Surrogate-model predictions

When one Fe atom in an interstitial position paired with substitutional Zr on the In site at nearest-neighbour distance in bixbyite In2O3 is calculated with ML-predicted HSE06, the binding energy when E_F lies at the host's own trapped hole's level is -1.44 eV.
We ran estimated HSE06 on one Si atom in place of a host O atom adjacent to one Si atom in place of a host Ga atom in β-Ga2O3 and found that its complex binding energy, Si_Ga(+1) + Si_O(+4) → Si_Ga–Si_O(+5) is -0.8 eV.
When Al on C's site next to N on C's site in 4H-SiC is calculated with ML-HSE06, the complex binding energy with E_F at the valence band's top is -0.33 eV.
When interstitially diffusing C [+2] in BeO [P63mc] (wurtzite) is calculated with ML-estimated HSE06, the migration barrier is 1.77 eV.
When the Sn_Mo-Te_S complex in bulk 2H-MoS2 is calculated with ML-predicted HSE06, the binding energy (positive if they attract) (Sn_Mo(0) + Te_S(0) → Sn_Mo–Te_S(0)) is 0.1 eV.
We ran surrogate HSE06 on S at an O site next to W replacing an Y atom in bixbyite Y2O3 (remark: shallow levels aren't counted) and found that its transition level below conduction band (-1/-2) is 0.44 eV.
When the first-neighbour pair formed by Ca on the Hf sublattice and an extra N atom between lattice sites in monoclinic HfO2 [P21/c] is calculated with ML-estimated HSE06 (remark: shallow levels aren't counted), the depth of the +3/+1 level below the CBM is 5.14 eV.
We ran ML-estimated r2SCAN on the +1 state of I atom at an interstitial site in SnO2 [P42/mnm] (rutile) and found that its long-range migration barrier is 0.65 eV.
When a nearest-neighbor pair of an extra, interstitial Cu atom and F at a Se site in zinc-blende ZnSe is calculated with estimated HSE06 (remark: shallow levels aren't counted), the thermodynamic charge transition level (+2/0) from the valence band is 1.6 eV.
When a single As atom replacing O paired with Ga on the Zr sublattice at nearest-neighbour distance in monoclinic ZrO2 is calculated with estimated HSE06 (remark: shallow levels aren't counted), the +4/+2 level relative to the VBM is 2.06 eV.
We ran surrogate HSE06 on the nearest-neighbour pair of Y occupying one Cu site and the H interstitial in cuprite Cu2O and found that its binding energy (positive if they attract) (Y_Cu(+1) + H_i(0) → Y_Cu–H_i(+1)) is 1.2 eV.
When Ga in place of one O atom next to Se in place of one O atom in anatase TiO2 is calculated with ML-HSE06 (remark: shallow levels aren't counted), the ε(+3/+1) measured down from the conduction band edge is 0.91 eV.
We ran ML-r2SCAN on Se atom at an interstitial site, q = 0 in Si [Fd-3m] (diamond-cubic) and found that its migration enthalpy is 1.36 eV.
We ran ML-predicted HSE06 on a S dopant on an O site paired with interstitial vanadium in ZnO and found that its pairing energy ((S_{O}–vanadium_{i})[+2] formed from S_{O}[0] + vanadium_{i}[+2], positive means attraction) is 0.08 eV.
When substitutional C on the O site and substitutional Sn on the Al site on neighbouring sites in alpha-Al2O3 is calculated with estimated HSE06, the binding energy of the +1 complex is 0.84 eV.
We ran ML-predicted HSE06 on the B_Al-C_i complex in wurtzite AlN [P63mc] (remark: shallow levels aren't counted) and found that its transition level for +4/+2 relative to the VBM is 0.61 eV.